In place of calculations or measurements, all entries below give a machine-learned model's estimate of what the named method would yield. Some random noise has been added.

For the pair binding energy (neutral pair from neutral constituents, positive = bound) for the Re(Ge)-C(Si) complex in zincblende Si₀.₅Ge₀.₅ (alloy with ordered site occupancy), the estimated DFT-HSE06 value is 0.7 eV.
Note that the estimated DFT-HSE06 attachment energy (one extra neutral interstitial joining a neutral cluster, positive if bound) for the defect in diamond-cubic Ge (Fd-3m) made by adding an interstitial Ni atom to a complex of one vacancy and four Se on adjoining lattice sites is 1.3 eV.
Result for a pair made of interstitial Cu and interstitial vanadium in diamond-cubic Ge, estimated DFT-HSE06 level, binding energy of the complex for neutral pair from neutral constituents (energy released on pairing): about 0.8 eV.
The estimated DFT-HSE06 prediction for the binding energy (positive if they attract) (between neutral defects) of Al on Si's site next to interstitial Cu in zinc-blende SiGe (F-43m, an ordered alloy) is 1.6 eV.
The table lists the estimated DFT-HSE06 complex binding energy (positive if bound) for neutral pair from neutral constituents for the complex formed by substitutional Ni and substitutional S (NiGe–SGe) in Ge as 1.7 eV.
Result for the S–Re complex (S_Si–Re_Si) in zinc-blende Si0.5Ge0.5 (an ordered alloy), estimated DFT-HSE06 level, binding energy Eb (positive means attraction) for neutral pair from neutral constituents: 1.93 eV.
Checked the estimated DFT-HSE06 association energy (neutral defects, energy released on pairing) for a substitutional lanthanum atom paired with a substitutional tantalum atom in Si and got 3.52 eV.
The estimated DFT-HSE06 Eb (neutral defects, energy cost of separating the pair) for germanium-site beryllium complexed with the fluorine interstitial in zinc-blende SiGe (chemically ordered alloy) is 1.8 eV.
In this work, the total binding energy (neutral cluster relative to all its separate neutral parts, positive if bound) for the S2BV complex in Si at the estimated DFT-HSE06 level is 6.1 eV.
With exchange and correlation described by estimated DFT-HSE06, the interstitial-to-cluster binding energy for an interstitial Ni atom bound to a complex of one vacancy and two Sn on adjoining lattice sites in diamond-cubic germanium (#227) (remark: all defects neutral) is 2.3 eV.
Evaluating the full dissociation energy (cost of separating the cluster into a vacancy and individual dopants, all neutral) for the BBi2V cluster in α-Ge with estimated DFT-HSE06 gives 3.7 eV.
For a defect pair of Au replacing Ge and Pt at an interstitial site (Au_Ge–Ptᵢ) in zinc-blende SiGe (F-43m, ordered alloy), the complex binding energy (neutral pair from neutral constituents, positive = bound) at the estimated DFT-HSE06 level of theory is 1.2 eV.
